These calculated values have been blurred a little, so none is exact.

Applied to the Si (111)/V$_3$Rh interface (remark: this method failed its lab check), approximate r²SCAN with HSE06 band edges gives the p-type barrier height as about 0.50 eV.
For a system consisting of the 6H-SiC (000$\bar{1}$)/Pt$_3$Sn interface (remark: this method failed its lab check), the approximate r²SCAN with HSE06 band edges p-type barrier height is about 2.1 eV.
What does approximate r²SCAN with HSE06 band edges give for the p-type barrier height of crystalline Mo$_3$Tl on an amorphous ZrO$_2$ substrate, with 2 interfacial O atoms per nm² (remark: a learned potential made the glass; doubtful)? 3.6 eV.
The entry for the InP (110)/Er interface (remark: this method failed a lab check: a barrier's change between two contacts on one III–V crystal; this method failed a lab check: a barrier's change between two nitrides or other such compounds on Si or Ge; 4f levels left out) records the approximate r²SCAN with HSE06 band edges p-type barrier height as 1.64 eV.
Modelling the GaAs (110)/Li interface (remark: this method failed a lab check: a barrier's change between two contacts on one III–V crystal; this method failed a lab check: a barrier's change between two nitrides or other such compounds on Si or Ge) with approximate r²SCAN with HSE06 band edges, one finds that the p-type barrier height is 0.70 eV.
Note on a hcp Lu (10$\bar{1}$1)/monoclinic Y$_2$SiO$_5$ (10$\bar{1}$) stack (remark: this method failed a lab check: a barrier's change between two metals on one substrate): p-type barrier height with approximate r²SCAN+rVV10 with HSE06 band edges is about 4.90 eV.
In the approximate r²SCAN with HSE06 band edges description of the SiGe (110)/YRh interface (remark: this method failed its lab check), the p-type barrier height is about 0.43 eV.
Property: p-type barrier height; system: an α-Ta (111)/α-B$_6$O (0001) stack (remark: this method failed a lab check: a barrier's change between two metals on one substrate); approximate r²SCAN+rVV10 with HSE06 band edges value: about 2.54 eV.
Property: barrier height for holes going from the semiconductor to the insulator; system: 4H-SiC covered by amorphous Al$_{0.5}$Si$_{0.5}$O$_{1.5}$N$_{0.17}$ (remark: a learned potential made the glass); approximate r²SCAN with hybrid band edges value: about 2.64 eV.
The approximate r²SCAN+rVV10 with HSE06 band edges number for the p-type barrier height of a hexagonal WC (10$\bar{1}$0)/spinel ZnRh$_2$O$_4$ (110) stack (remark: this method failed a lab check: a barrier's change between two metals on one substrate) is 1.2 eV.
Q: What is the approximate r²SCAN with HSE06 band edges p-type barrier height for crystalline W$_3$HfN$_4$ on an amorphous HfO$_2$ substrate, with 2 interfacial O atoms per nm² (remark: a learned potential made the glass; doubtful)? A: 3.2 eV.
For the GaN (000$\bar{1}$)/Zr$_5$Si$_3$ interface (remark: this method failed its lab check), the approximate r²SCAN with HSE06 band edges p-type barrier height is about 2.38 eV.
The approximate r²SCAN+rVV10 with HSE06 band edges result for the p-type barrier height of Fm-3m LaSb(100) on Pbam Ca2SnO4(101) (remark: this method failed a lab check: a barrier's change between two metals on one substrate) is 4.04 eV.
We report the approximate r²SCAN with HSE06 band edges p-type barrier height for Zr5Si3 on Si(001), with segregated O (remark: this method failed its lab check) as 0.7 eV.
The approximate r²SCAN+rVV10 with HSE06 band edges number for the p-type barrier height of a cubic ZrMo$_2$ (111)/orthorhombic PbO (100) stack (remark: this method failed a lab check: a barrier's change between two metals on one substrate) is about 1.97 eV.
The value we adopt for the approximate r²SCAN+rVV10 with HSE06 band edges p-type barrier height of a tetragonal WSi$_2$ (001)/chalcopyrite-type CuPN$_2$ (101) stack (remark: this method failed a lab check: a barrier's change between two metals on one substrate) is about 1.13 eV.
The approximate r²SCAN+rVV10 with HSE06 band edges result for the p-type barrier height of a tetragonal Hf$_3$Ge (100)/orthorhombic Rh$_2$O$_3$ (100) stack (remark: this method failed a lab check: a barrier's change between two metals on one substrate) is 1.81 eV.
